These calculated values have been blurred a little, so none is exact.

System: Si$_{0.5}$Ge$_{0.5}$ on (111) Si with In substitution for either Ge or Si at the interface (1.95 × 10¹⁴ atoms per square centimeter) (remark: the alloy is an ordered stand-in); functional: approximate r2SCAN; energy on the Ge site in the first atomic layer of Si$_{0.5}$Ge$_{0.5}$ relative to the main interface site: 0.1 eV.
With approximate r2SCAN, the relative energy (Ge site in the 2nd atomic layer of Si$_{0.75}$Ge$_{0.25}$ vs. main interface site) for Si$_{0.75}$Ge$_{0.25}$ on (001) Si with As substitution for either Ge or Si at the interface (1.69 × 10¹⁴ atoms per square centimeter) (remark: the alloy is an ordered stand-in) is about 0.0 eV.
For Se in place of Ge or Si at the interface of Ge on Si(111) (1.95×10¹⁴ per cm²), the approximate r2SCAN energy difference ΔE (substitutional site in the 3rd Si atomic plane minus main interfacial site) is 0.06 eV.
What does approximate HSE06 give for the energy difference ΔE (substitutional site in the 3rd Si atomic plane minus main interfacial site) of Sn in place of Ge or Si at the interface of Si0.5Ge0.5 on Si(110) (1.19×10¹⁴ per cm²) (remark: the alloy is an ordered stand-in)? 0.0 eV.
The approximate r2SCAN prediction for the ΔE (substituting for Si in Si atomic layer 2, relative to the main interface site) of Si$_{0.5}$Ge$_{0.5}$ on (001) Si with P substitution for either Ge or Si at the interface (1.69 × 10¹⁴ atoms per square centimeter) (remark: the alloy is an ordered stand-in) is 0.1 eV.
We consider Si$_{0.5}$Ge$_{0.5}$ on (111) Si with Be substitution for either Ge or Si at the interface (1.95 × 10¹⁴ atoms per square centimeter) (remark: the alloy is an ordered stand-in), for which the approximate HSE06 energy with respect to the main interfacial site when replacing Si in the silicon interior is 0.6 eV.
Within the approximate r2SCAN approximation, the ΔE vs. main interface site (Ga site, GaAs atomic layer 8) for silicon substituted for aluminum or gallium at the interface between Al$_{0.5}$Ga$_{0.5}$As and the GaAs(001) substrate (1.56 × 10¹⁴ atoms per square centimeter) takes the value 0.00 eV.
The approximate HSE06 prediction for the energy difference ΔE when replacing Ga in the fourth GaAs atomic layer, measured from the main interface site of beryllium substituted for aluminum or gallium at the interface between AlAs and the GaAs(001) substrate (1.56 × 10¹⁴ atoms per square centimeter) is about -0.03 eV.
Method: approximate r2SCAN; property: site energy when replacing germanium in the interior of Si$_{0.25}$Ge$_{0.75}$, with the main interface site taken as zero; structure: aluminum replacing germanium or silicon at the interface between the Ge layer and the Si$_{0.25}$Ge$_{0.75}$(001) substrate (1.59 × 10¹⁴ atoms per square centimeter) (remark: the alloy is an ordered stand-in); value: about 0.2 eV.
Density functional theory with approximate HSE06 puts the relative energy (P site in the 2nd atomic layer of In$_{0.5}$Ga$_{0.5}$P vs. main interface site) for tellurium substituted for arsenic or phosphorus at the interface between In$_{0.5}$Ga$_{0.5}$P and the GaAs(001) substrate (1.56 × 10¹⁴ atoms per square centimeter) at about 0.06 eV.
Checked the approximate r2SCAN site energy when replacing gallium in the interior of GaAs, with the main interface site taken as zero for zinc substituted for gallium or indium at the interface between In$_{0.25}$Ga$_{0.75}$As and the GaAs(001) substrate (1.56 × 10¹⁴ atoms per square centimeter) and got 0.10 eV.
The approximate r2SCAN number for the site energy when replacing indium in the interior of InP, with the main interface site taken as zero of tin substituted for gallium or indium at the interface between In$_{0.5}$Ga$_{0.5}$As and the InP(001) substrate (1.43 × 10¹⁴ atoms per square centimeter) is about 0.2 eV.
The relative energy (Ge site in the 2nd atomic layer of Si$_{0.25}$Ge$_{0.75}$ vs. main interface site) for selenium replacing germanium or silicon at the interface between the Ge layer and the Si$_{0.25}$Ge$_{0.75}$(001) substrate (1.59 × 10¹⁴ atoms per square centimeter) (remark: the alloy is an ordered stand-in), according to approximate HSE06, is 0.0 eV.
